Estimates, from a fitted model

For each compound: ML-estimated optical dielectric constant; ML-estimated formation enthalpy [eV/atom]
Zn6RuO8 (Fm-3m), 4.92 -1.6
HoTiO3, 4.32 -3.6
GeLiO$_{5}$Sb (Pnma), 3.20 -1.9
Ga0.9Al0.1P, 8.9 -0.54
CAsCl, 3.67 0.28
F$_{13}$GdOPd$_{3}$, 3.20 -2.0
Co$_{2}$O$_{9}$PrTa$_{2}$, 4.85 -2.7
AuS$_{6}$Sm$_{3}$, 7.7 -1.8
CsBaCl3, 2.59 -2.7
As$_{2}$F$_{12}$Zn, 1.98 -2.3
Cu2FePbS4, 12.0 -0.44
FeBi2Se6, 15.5 -0.29
Ca2Sr2Ga12O22, 3.05 -2.5
CdLi$_{2}$O$_{2}$, 3.66 -1.8
Al$_{0.84}$In$_{0.16}$N, 4.45 -1.4
ScPMoS7, 5.5 -0.8
YInS<sub>2</sub>O, 5.9 -2.1
Fe$_{2}$HfO$_{4}$, 4.30 -2.4
NaI$_{0.03}$Cl$_{0.97}$, 2.35 -2.1
OTe, 7.5 -0.8
Cl$_{6}$Te, 3.46 -0.57
PbRb$_{2}$Se$_{2}$, 4.74 -1.0
Ba$_{4}$N$_{6}$Si$_{2}$Zn, 5.3 -1.1
Bi$_{0.7}$Y$_{0.3}$SbO$_{4}$, 4.73 -1.9
Mg2GeF8, 1.87 -3.3
BaH$_{0.7}$F$_{0.3}$Cl, 3.17 -2.4
GaSn$_{2}$Te$_{4}$Tl, 19.6 -0.33
BiO$_{6}$Sb$_{3}$, 5.3 -1.4
Bi$_{2}$Hg$_{2}$S$_{5}$, 10.4 -0.29
Ca$_{2}$Cl$_{2}$MgO$_{2}$, 3.16 -3.0
Au$_{5}$Dy$_{3}$O$_{12}$, 5.7 -1.7
Cu$_{0.04}$Ni$_{0.96}$O, 5.3 -1.2